Surrogate-model predictions

crystal & functional & remark & work of separation [J/m²] \\
\hline
Au(001) in contact with corundum-type Al$_2$O$_3$(0001) & surrogate r2SCAN+rVV10 & this method failed a lab check: a work of adhesion's change between two substrates & 1 \\
C2/m CuAl(10-1) on Pnnm PtGe2(010) & surrogate r2SCAN+rVV10 & - & 2.2 \\